Estimated by a model fitted to DFT

bulk 2H-WSe2, extra, interstitial Na atom beside substitutional B on the W sublattice; surrogate HSE06; energy lowering upon pairing, B_W(-2) + Na_i(+1) → B_W–Na_i(-1): 1.04 eV
argutite (GeO2), Ga on O's site next to interstitial Co; estimated HSE06; E_B (neutral): 2.38 eV
tetragonal SrTiO3, P_O-Sb_Ti pair; ML-predicted HSE06; pair binding energy at total charge +2: 0.11 eV
monoclinic HfO2, one Ti atom in place of a host Hf atom and a single Na atom replacing Hf on neighbouring sites; estimated HSE06; binding energy for Na_Hf(+1) + Ti_Hf(0) → Na_Hf–Ti_Hf(+1): 0.37 eV